RuZr<sub>6</sub>N<sub>7</sub> (R-3, rhombohedral) / ML-r2SCAN meta-GGA / net magnetic moment: 0.000 μB per atom
ordered Ba<sub>0.25</sub>Ca<sub>0.75</sub>S (P6<sub>3</sub>/mmc, hexagonal) / ML-r2SCAN+rVV10 and r2SCAN / elastic constant (C33): 107 GPa
Ba<sub>6</sub>Cd<sub>5</sub>Zn (Cmmm, orthorhombic) / ML-r2SCAN meta-GGA / permittivity at 633 nm (ε2): 13.4
Cs<sub>8</sub>Sr<sub>2</sub>ThAsPt<sub>7</sub> (Fm-3m, cubic) / ML-r2SCAN+rVV10 / Debye temperature of the mean phonon frequency: 137 K